Within ML-r2SCAN meta-GGA, Zn₃TcI₂F₆ (P1̄) is found to have an energy of formation of -1.90 eV/atom. Within ML-r2SCAN meta-GGA, Ba6Ra4S5O5 (P21) (at 300 K) is found to have an isotopically pure lattice thermal conductivity of 0.92 W/(m K). Within ML-r2SCAN meta-GGA, Mn₄Nb₅Fe₂Ni₄Pt₂ (C2/m) is found to have a bulk modulus of 173 GPa. the BiSc₀.₂₅Al₀.₇₅O₃/BiScO₃ heterojunction, strained to Ba₀.₅Pb₀.₅TiO₃ (001) was studied in an ML model of a dielectric-dependent hybrid + SOC (remark: this method failed a lab check), where its hole barrier from the first layer into the second equals -0.20 eV. A neutral oxygen vacancy in Ru₂N₅Cl₅O₃ (C2/c) (in the oxygen-rich limit) was studied in ML-r2SCAN meta-GGA, where its defect formation energy equals 2.25 eV. Within ML-r2SCAN+rVV10, Y(101̄0)/1L BiOI is found to have a unrelaxed work of separation of 1.32 J/m². A promethium dopant on a copper site in Cu₂Ga₂Te₃S (C2) was studied in an ML model of the study of a defect (r2SCAN+rVV10, against HSE06's band edges) (remark: further charges may be stable), where its defect's formation energy in mid-gap, under the growth that favours it equals 3.33 eV. A (011̄2) slab of ordered Ba₃As₀.₅P₁.₅ (R3) was studied in ML-r2SCAN+rVV10, where its ionization energy equals 2.70 eV. Rb₃LiSi₁₃SnGe₂₂ (C2/c) was studied in ML-r2SCAN meta-GGA, where its estimated band gap equals 0.64 eV. Within ML-r2SCAN+rVV10, melt-quenched amorphous Si₀.₈₆Zr₀.₁₄OxNy (N/(N+O) = 0.77) (remark: a learned potential made the glass) is found to have a formation energy of -1.54 eV/atom. Within ML-r2SCAN meta-GGA, CaCrP₂O₇ (P1̄) is found to have a hole mass of 24.8 m_e. Lu₂Mg₂Sc₅GaS₆ (I4̄m2) was studied in ML-r2SCAN meta-GGA, where its bulk modulus equals 90 GPa.